ML estimates for real and hypothetical materials (not calculations)

[ML-r2SCAN on a learned potential's paths] In6O in P-31c, O migration by the vacancy mechanism, path: the easiest: activation barrier for hopping = 1.49 eV